ML estimates for known or invented materials:

ML-r²SCAN+rVV10 run on a-In0.6Ca0.4O1.3 (remark: a learned potential made the glass) finished: Young's modulus of elasticity = 90 GPa
ML-r²SCAN+rVV10 run on Co0.62Hf0.27As0.11 metallic glass (remark: a learned potential made the glass) finished: Young's modulus of elasticity = 137 GPa
ML-r²SCAN+rVV10 run on amorphous Zr oxynitride with 30% N (remark: a learned potential made the glass) finished: Young's modulus of elasticity = 149 GPa
ML-DFT-r2SCAN run on Co0.71Pb0.19Hf0.1 metallic glass (remark: a learned potential made the glass; the modulus is about 15% above a fully relaxed glass's) finished: Young's modulus of elasticity = 87 GPa